Approximate values from a learned model for materials that may not exist.

* Ba3 N1 Sb1 (P63/mmc), Va_Ba^{0}, Ba-rich: ML-r2SCAN+rVV10 formation energy 3.0 eV